Output of a DFT surrogate for real and hypothetical materials.

ML-r2SCAN with HSE06 band edges predicts that AlN(0001) contacted by WB (remark: this method failed a lab check) has an E_c − E_F at the interface of 2.8 eV.

ML-r2SCAN with HSE06 band edges predicts that c-BN(110) contacted by Mo (remark: this method failed a lab check) has an E_c − E_F at the interface of 3.1 eV.

ML-r2SCAN with HSE06 band edges predicts that β-Ga2O3(100) contacted by Pd3Pb (remark: this method failed a lab check) has an E_c − E_F at the interface of 0.5 eV.

ML-r2SCAN with HSE06 band edges predicts that HfIr3 on 4H-SiC(0001) (remark: this method failed a lab check) has an E_c − E_F at the interface of 1.4 eV.

ML-r2SCAN with HSE06 band edges gives ZnO(0001) contacted by GdB2 (remark: this method failed a lab check; 4f levels left out) an E_c − E_F at the interface of -0.5 eV.

ML-r2SCAN with HSE06 band edges gives c-BN(001) contacted by Ta2C (remark: this method failed a lab check) an E_c − E_F at the interface of 2.8 eV.

ML-r2SCAN with HSE06 band edges gives Ge(001) contacted by TiPdGe (remark: this method failed a lab check) an E_c − E_F at the interface of 0.6 eV.

ML-r2SCAN with HSE06 band edges predicts that AlN(000-1) contacted by NiSb2 (remark: this method failed a lab check) has an E_c − E_F at the interface of 3.1 eV.

ML-r2SCAN with HSE06 band edges predicts that diamond(110) contacted by ZrGe (remark: this method failed a lab check) has an E_c − E_F at the interface of 4.2 eV.

ML-r2SCAN with HSE06 band edges predicts that AlGaN2(000-1) contacted by PtTe (remark: this method failed a lab check) has an E_c − E_F at the interface of 2.8 eV.

ML-r2SCAN with HSE06 band edges predicts that O-terminated diamond(001) contacted by TiS (remark: this method failed a lab check) has an E_c − E_F at the interface of 2.8 eV.

ML-r2SCAN with HSE06 band edges gives GaN(0001) contacted by LaSi (remark: this method failed a lab check) an E_c − E_F at the interface of 0.4 eV.

ML-r2SCAN with HSE06 band edges predicts that 4H-SiC(0001) contacted by Ru2B3 (remark: this method failed a lab check) has an E_c − E_F at the interface of 1.4 eV.

ML-r2SCAN with HSE06 band edges gives CdSe(0001) contacted by NiZn (remark: this method failed a lab check) an E_c − E_F at the interface of -0.2 eV.

ML-r2SCAN with HSE06 band edges predicts that ZnS(110) contacted by MoB (remark: this method failed a lab check) has an E_c − E_F at the interface of 1.4 eV.

ML-r2SCAN with HSE06 band edges gives V3Ge on 4H-SiC(0001) (remark: this method failed a lab check) an E_c − E_F at the interface of 0.9 eV.

ML-r2SCAN with HSE06 band edges predicts that O-terminated diamond(110) contacted by Ni2In3 (remark: this method failed a lab check) has an E_c − E_F at the interface of 3.7 eV.

ML-r2SCAN with HSE06 band edges predicts that ZnS(110) contacted by Mo3Ga (remark: this method failed a lab check) has an E_c − E_F at the interface of 1.4 eV.

ML-r2SCAN with HSE06 band edges gives ZnO(10-10) contacted by ScIr (remark: this method failed a lab check) an E_c − E_F at the interface of -0.2 eV.

ML-r2SCAN with HSE06 band edges gives SiGe(110) contacted by Co2Si (remark: this method failed a lab check) an E_c − E_F at the interface of 0.7 eV.

ML-r2SCAN with HSE06 band edges gives AlAs(110) contacted by LaB6 (remark: this method failed a lab check) an E_c − E_F at the interface of 0.9 eV.

ML-r2SCAN with HSE06 band edges predicts that O-terminated diamond(110) contacted by MoN (remark: this method failed a lab check) has an E_c − E_F at the interface of 3.4 eV.

ML-r2SCAN with HSE06 band edges predicts that YGa2 on 4H-SiC(0001) (remark: this method failed a lab check) has an E_c − E_F at the interface of 1.3 eV.

ML-r2SCAN with HSE06 band edges predicts that Si(001) contacted by Mo8P5 (remark: this method failed a lab check) has an E_c − E_F at the interface of 0.5 eV.